- AlN (10-10) with a Mo3Si overlayer: ML-r2SCAN with HSE06 band edges (remark: this method failed a lab check) electron Schottky barrier 2.57 eV
- C2 Hf2 O1 S1 Si2 [R-3m, #166], (10-14) face: ML-RPBE O adsorption energy (RPBE) -0.92 eV